Estimates, from a fitted model

For each compound: ML-estimated thermal conductivity [W m⁻¹ K⁻¹]; ML-estimated bulk modulus [GPa]; ML-estimated rigidity modulus [gigapascals]; ML-estimated highest optical phonon frequency [cm⁻¹]; ML-estimated Debye temperature [K]
TiCr2O4 | 4.76 145 64 675 541
CuFe2O10S3 | 2.67 59 30.1 1174 400
BiF4NO3Rb2 | 0.58 25.0 10.5 1264 188
trigonal As4Ti3 (No. 159) | 3.78 102 63 323 383
RuSn4P4 | 2.71 81 46.4 363 326
BCu3Se4 | 7.9 81 24.5 580 256
Pr2CdSe4 | 1.30 60 21.2 209 199
AlGa2Sb7Sr6 | 0.99 39.4 23.0 275 220
P4/nmm LaAgSeTe | 0.89 50.0 22.4 169 196
Bi3Ca4O10Tb | 1.29 68 35.6 670 314
Nb3S10Sn4 | 1.65 41.6 23.2 394 243
MgSi7 | 13.9 87 55 482 561
Ag3BiS3 | 0.284 32.2 9.1 306 134
cubic AgAs0.92Sb0.08S2 (No. 225) | 0.403 29.0 12.1 378 187
Cd1.45Fe1.089Mn0.011Sn0.45O4 | 3.66 179 60 662 422
Cr2O11P2 | 4.71 29.5 24.1 1237 391